# Output of a DFT surrogate for known or invented materials (not simulated directly)

Task: estimate the ML-r²SCAN with HSE06 band edges result for Si on Al's site in ZnAl2SiN4 (I-42m) (in the growth that favours it most) (remark: further charges may be stable).
Answer: formation energy with the Fermi level at midgap -0.45 eV

Q: What does ML-r²SCAN give for non-crystalline Fe<sub>10</sub>N<sub>10</sub>Zr<sub>80</sub> (remark: a learned potential made the glass; the modulus is about 15% above a fully relaxed glass's)?
A: The Young's modulus E is 81 GPa.

Q: What does ML-r²SCAN, quasi-harmonic to first order give for MgCoMo<sub>4</sub>O<sub>8</sub> (No. 216)?
A: The mean linear thermal expansion coefficient at 300 K from r2SCAN is 4.0 ppm/K.

Q: What does ML-r²SCAN+rVV10 give for Ta(110) on VC(110) (rock salt structure) (remark: this method failed a lab check)?
A: The W<sub>sep</sub> is 5.74 J/m².

Q: What does ML-r²SCAN with HSE06 band edges give for the point defect F<sub>Se</sub> in RhPSe (No. 198) (remark: further charges may be stable)?
A: The E(1+/0) - E<sub>VBM</sub> is 1.53 eV.

Q: What does ML-r²SCAN give for La<sub>5</sub>In<sub>3</sub>AgGe<sub>2</sub>Au (No. 156)?
A: The intraband plasma frequency is 1.32 eV.

Q: What does ML-HSE06 + spin-orbit coupling give for the SiGe (Ge fraction 0.875)/SiGe (Ge fraction 0.5) interface, strained to GaAs (001) (remark: this method failed a lab check)?
A: The ΔE<sub>v</sub> (Si<sub>0.125</sub>Ge<sub>0.875</sub> relative to Si<sub>0.5</sub>Ge<sub>0.5</sub>) is 0.25 eV.

Task: estimate the ML-r²SCAN+rVV10 result for a bilayer of LiSbO<sub>2</sub> (remark: this method failed a lab check).
Answer: work of separation W<sub>sep</sub> 0.275 J/m²

Q: What does ML-r²SCAN give for the (113) surface of MnBe (P4/mmm)?
A: The surface formation energy is 2.40 J/m².

Task: estimate the ML-r²SCAN result for LaBi<sub>25</sub>Sb<sub>2</sub>SO<sub>43</sub> (No. 194).
Answer: predicted bandgap 2.34 eV

Q: What does ML-r²SCAN+rVV10 give for Pd(111) on WB(112) (α-MoB structure) (remark: this method failed a lab check)?
A: The W<sub>sep</sub> is 4.21 J/m².

Task: estimate the ML-r²SCAN+rVV10 result for monolayer WSSe (S side down) supported on VN(100).
Answer: work of adhesion W<sub>adh</sub> for rigid separation 0.60 J/m²

Q: What does ML-r²SCAN give for a (10-1) slab of MgRh<sub>3</sub>Al (No. 14)?
A: The surface formation energy is 1.95 J/m².

Q: What does ML-r²SCAN with HSE06's shift give for non-crystalline HfO<sub>2</sub>-SiO<sub>2</sub>-Al<sub>2</sub>O<sub>3</sub> (molar ratio 63.9:33:3.1) (remark: a learned potential made the glass; this method failed a lab check)?
A: The predicted optical gap E<sub>opt</sub> from Tauc extrapolation is 5.80 eV.

Q: What does ML-r²SCAN+rVV10 with HSE06 band edges give for a Nb(110)/ZnTiO<sub>3</sub>(0001) stack?
A: The electron injection barrier is 0.80 eV.

Q: What does ML-r²SCAN give for Sc8PSe3Au3 (R-3m)?
A: The predicted bandgap is 0.00 eV.